Estimated by a model fitted to DFT

- WB₂(0001)/SrMg₂Sb₂(0001) junction: surrogate r2SCAN+rVV10 (remark: this method failed a lab check: work of separation) work of separation 2.16 J/m2
- C2/c Pd5B2(201) on Immm Na2PtO2(010): surrogate r2SCAN+rVV10 (remark: this method failed a lab check: work of separation) work of separation 1.39 J/m2
- Sr(10-11)/Hf₅Al₃N(10-10) junction: surrogate r2SCAN+rVV10 work of separation 1.68 J/m2
- Ta₂Se(001)/Ag₂GeS₃(110) junction: surrogate r2SCAN+rVV10 (remark: this method failed a lab check: work of separation) work of separation 0.38 J/m2
- Pnma IrSi(011) on Fm-3m Co(111): surrogate r2SCAN+rVV10 work of separation 3.64 J/m2
- Ir(110)/Co₂Si(101) junction: surrogate r2SCAN+rVV10 work of separation 5.74 J/m2
- ZrMo₂(111)/BeO(0001)B junction: surrogate r2SCAN+rVV10 (remark: this method failed a lab check: work of separation) work of separation 2.87 J/m2
- TiW(100) [bcc (100)]/ZrCoBi(110) junction: surrogate r2SCAN+rVV10 (remark: this method failed a lab check: work of separation) work of separation 3 J/m2
- ZnSe(110)/ZnCN₂(110) junction: surrogate r2SCAN+rVV10 work of separation 0.46 J/m2
- LaRhO₃(110)/ScAl₃N₄(010) [wurtzite (11-20)] junction: surrogate r2SCAN+rVV10 work of separation 2.12 J/m2
- Hf₂Te(100)/RuAl(110) junction: surrogate r2SCAN+rVV10 work of separation 2.76 J/m2
- Fe₃O₄(110)/V₃B₂(201) junction: surrogate r2SCAN+rVV10 work of separation 3.45 J/m2
- film of Hf(0001) on Mo₅Si₃(101): surrogate r2SCAN+rVV10 (remark: this method has passed no lab check, and failed one on pairs that react) work of separation 4.48 J/m2
- Fm-3m Pt(111) on R-3m RbSmS2(10-11): surrogate r2SCAN+rVV10 (remark: this method failed a lab check: work of separation) work of separation 1.24 J/m2
- P-6m2 LiPd(10-10) on I-42m V3S(110): surrogate r2SCAN+rVV10 work of separation 2.72 J/m2
- AgAlS₂(101)/monoclinic Ga₂O₃(100) junction: surrogate r2SCAN+rVV10 work of separation 0.78 J/m2
- TiW(100) [bcc (100)]/ThGe(100) junction: surrogate r2SCAN+rVV10 work of separation 3.37 J/m2
- Ir(100)/Pt₂Te₃(0001) junction: surrogate r2SCAN+rVV10 work of separation 2.41 J/m2
- IrO₂(100)/ZnAl₂O₄(110) junction: surrogate r2SCAN+rVV10 (remark: this method failed a lab check: work of separation) work of separation 2.48 J/m2
- Ir₃Si₄(100)/Bi₂OS₂(001) junction: surrogate r2SCAN+rVV10 (remark: this method failed a lab check: work of separation) work of separation 1.07 J/m2
- Ag(111)/tetragonal YSi₂(001) junction: surrogate r2SCAN+rVV10 work of separation 1.87 J/m2
- Ta₂N(10-10)/Nb₃Pt(100) junction: surrogate r2SCAN+rVV10 work of separation 5.38 J/m2
- film of Na(110) on TiSi(110): surrogate r2SCAN+rVV10 (remark: this method has passed no lab check, and failed one on pairs that react) work of separation 1.04 J/m2
- NbAs(101)/ZrSiO₄(100) junction: surrogate r2SCAN+rVV10 (remark: this method failed a lab check: work of separation) work of separation 1.37 J/m2
- I-4 Zr3Te(110) on Pm-3n V3Sb(110): surrogate r2SCAN+rVV10 work of separation 4.61 J/m2
- TaO₂(100)/Zn₂PN₃(100) junction: surrogate r2SCAN+rVV10 (remark: this method failed a lab check: work of separation) work of separation 0.83 J/m2
- BaNbO₃(100)/MgAu(100) junction: surrogate r2SCAN+rVV10 work of separation 1.37 J/m2
- BaH₂(100)/NaCl(100) junction: surrogate r2SCAN+rVV10 work of separation 0.69 J/m2
- Zr₃AlN(010)/TaIr₃(110) junction: surrogate r2SCAN+rVV10 work of separation 5.5 J/m2
- PdCoO₂(0001)/RbAu(110) junction: surrogate r2SCAN+rVV10 (remark: this method failed a lab check: work of separation) work of separation 1.74 J/m2
- Pt₂B(0001)/AlB2-type YSi₂(10-11) junction: surrogate r2SCAN+rVV10 work of separation 2.99 J/m2
- Pm-3m CoGa(110) on Ia-3 Sc2O3(110): surrogate r2SCAN+rVV10 (remark: this method failed a lab check: work of separation) work of separation 0.98 J/m2